Q: What does ML-r2SCAN meta-GGA give for P in Cu at 650 K?
A: The Gibbs free energy of grain boundary segregation is -0.85 eV.

Q: What does ML-r2SCAN meta-GGA give for Pd alloyed with Ta (T = 550 K)?
A: The Gibbs free energy of grain boundary segregation is -0.05 eV.

Task: estimate the ML-r2SCAN meta-GGA result for La in an hcp Co matrix (T = 850 K).
Answer: Gibbs free energy of grain boundary segregation -1.79 eV

Q: What does ML-r2SCAN meta-GGA give for Pb in Ag at 450 K?
A: The Gibbs free energy of grain boundary segregation is -0.33 eV.

Q: What does ML-r2SCAN meta-GGA give for W alloyed with Fe (T = 550 K)?
A: The Gibbs free energy of grain boundary segregation is -0.93 eV.

Q: What does ML-r2SCAN meta-GGA give for Ti alloyed with Ca (T = 600 K)?
A: The Gibbs free energy of grain boundary segregation is -0.32 eV.

Q: What does ML-r2SCAN meta-GGA give for Os in Ni at 700 K?
A: The Gibbs free energy of grain boundary segregation is -0.15 eV.

Q: What does ML-r2SCAN meta-GGA give for Pd alloyed with Ru (T = 550 K)?
A: The Gibbs free energy of grain boundary segregation is -0.17 eV.